Properties predicted by machine learning for materials that may not exist (not calculations)

We ran ML-r²SCAN+rVV10 on Li2TiN2 (space group I4_1/acd) (at 300 K) and found that its tunnelling contribution as a percentage of thermal conductivity is 5.

We ran ML-r²SCAN on Y6PtS12 (space group R-3) (at 300 K) and found that its tunnelling contribution as a percentage of thermal conductivity is 12.

When KTeH19C8S3 (space group C2/c) (at 300 K) is calculated with ML-r²SCAN+rVV10, the tunnelling contribution as a percentage of thermal conductivity is 33.

When Mg2(GaO3)F (space group Pnma) (at 300 K) is calculated with ML-r²SCAN, the tunnelling contribution as a percentage of thermal conductivity is 6.

We ran ML-r²SCAN+U on NiV3O8 (space group P1) (at 300 K) and found that its tunnelling contribution as a percentage of thermal conductivity is 12.

When HgAc2Se4 (space group I-42d) (at 300 K) is calculated with ML-r²SCAN+rVV10, the tunnelling contribution as a percentage of thermal conductivity is 24.

When Y2AgGe5BO15 (space group C2/c) (at 300 K) is calculated with ML-r²SCAN, the tunnelling contribution as a percentage of thermal conductivity is 38.

We ran ML-r²SCAN+rVV10 on Rb7La7PbS15 (space group R-3m) (at 300 K) and found that its tunnelling contribution as a percentage of thermal conductivity is 15.

When Sr4Fe2GeN6 (space group P-1) (at 300 K) is calculated with ML-r²SCAN, the tunnelling contribution as a percentage of thermal conductivity is 12.

We ran ML-r²SCAN on Sr2YAlSe5 (space group Cmc2_1) (at 300 K) and found that its tunnelling contribution as a percentage of thermal conductivity is 8.

We ran ML-r²SCAN on SiNO2 (space group P222_1) (at 300 K) and found that its tunnelling contribution as a percentage of thermal conductivity is 9.

When CaMg2(AsO4)2 (space group P-3) (at 300 K) is calculated with ML-r²SCAN, the tunnelling contribution as a percentage of thermal conductivity is 13.